Surrogate-model predictions for possibly hypothetical materials (not first-principles results).

At the ML-DFT-r2SCAN level, Sr21Ca3W8O48 in P-4m2 shows a static ε_r of 20.
According to ML-DFT-r2SCAN, YC₂/AlN(0001̄) has a γ_int of 1.6 J m-2.